Output of a DFT surrogate for possibly hypothetical materials (not simulated directly):

ML-r²SCAN run on orthorhombic NiB2 (Immm) finished: daylight through a 10 nm film = 30 %
ML-r²SCAN run on tetragonal InCu3Mg4 (P4/mmm) finished: highest plasma frequency = 7.7 eV